Machine-learning estimates, not calculations

monoclinic Ga₂O₃, Ga–W complex (Gaᵢ–W_Ga) by estimated HSE06 -> binding energy for W_Ga⁰ + Gaᵢ⁺ + e⁻ ⇌ (W_Ga–Gaᵢ)⁰ (positive if bound) 1.05 eV
wurtzite GaN, Li–S complex (Liᵢ–S_N) by ML-estimated HSE06 -> binding energy for S_N⁺ + Liᵢ⁺ ⇌ (S_N–Liᵢ)²⁺ (positive if bound) -0.42 eV